# Estimates from a network trained on simulations for real and hypothetical materials (not first-principles results)

ML-r²SCAN with HSE06 band edges run on orthorhombic Sn₃SiO₅ in Pmc2₁, antisite silicon on the tin sublattice (remark: further charges may be stable) finished: (+1/0) charge transition level above the VBM = 1.13 eV
ML-DFT (r2SCAN) run on tetragonal Pd₈In(1 0 5) surface in I4/mmm finished: E_vac − EF = 4.97 eV
ML-r²SCAN with HSE06 band edges run on ZrNi₃–GaSb (110) interface (remark: this method failed a lab check) finished: Schottky barrier height for electrons = 0.26 eV
ML-DFT (r2SCAN) run on ZnTiPd in P4/nmm finished: bulk elastic modulus = 142 GPa
ML-r²SCAN with HSE06 band edges run on alpha-lanthanum metaborate, magnesium-on-lanthanum substitution (remark: further charges may be stable) finished: (0/−1) charge transition level above the VBM = 1.61 eV
ML-DD-RSH-CAM run on trigonal CaCd₂As₂ in P3̄m1, antisite cadmium on the calcium sublattice (remark: further charges may be stable) finished: (0/−1) charge transition level above the VBM = 1.06 eV
ML-r²SCAN with HSE06 band edges run on tetragonal BaSr₂AlO₄F in I4/mcm, magnesium-on-aluminum substitution (remark: further charges may be stable) finished: (+1/0) charge transition level above the VBM = 0.54 eV
ML-r²SCAN, without spin-orbit coupling, over all directions run on triclinic PbHg₃CdZn₄Sn₃O₁₆ in P1 finished: average electron effective mass = 0.193 m0
ML-r²SCAN with HSE06 band edges run on rhombohedral Sr₃ZnTcO₆ in R3̄c, native technetium interstitial (remark: further charges may be stable) finished: (+1/0) charge transition level above the VBM = 2.33 eV
ML-hybrid DFT (HSE06) run on cubic BeIn₂O₄ in Fd3̄m finished: formation energy = -1.79 eV atom⁻¹
ML-DFT (r2SCAN) run on tetragonal AlZn₃Au₄ in P4mm (remark: without LO-TO splitting) finished: ω_max(Γ) = 249 cm^-1
ML-hybrid DFT (HSE06) run on MgH2 in Cmce finished: predicted band gap = 4.55 eV
ML-hybrid DFT (HSE06) run on amorphous Si-Ti-Mg-Sr-O (cation ratio Si:Ti:Mg:Sr = 42:27:21:10) (remark: a learned potential made the glass) finished: predicted electronic gap counting tail states = 4.57 eV
ML-r²SCAN+rVV10 run on LiCrSiPdO6 in C2/m, at 300 K finished: isotopically pure lattice thermal conductivity = 15.8 W m-1 K-1
ML-DFT (r2SCAN) run on amorphous Ti-Al-Ta-B-O (cation ratio Ti:Al:Ta:B = 33:31:27:9) (remark: a learned potential made the glass) finished: static dielectric constant ε0 = 15.5
ML-hybrid DFT (HSE06) run on tetragonal Sr₂RaBN₃ in P4/mmm finished: optical dielectric constant = 4.79